# Learned estimates of DFT results

When La4SbTe3 (I4/mmm) is calculated with ML-r2SCAN+rVV10, the longitudinal speed of sound is 3.88 km s⁻¹.
When YNiCu2Sn (P-43m) is calculated with ML-r²SCAN, the longitudinal speed of sound is 4.52 km s⁻¹.
When Sc5Ge3IrRu2 (I4mm) is calculated with ML-r²SCAN, the longitudinal speed of sound is 5.37 km s⁻¹.
We ran ML-r²SCAN on IrSr2O6 (Fm-3m) and found that its longitudinal speed of sound is 4.49 km s⁻¹.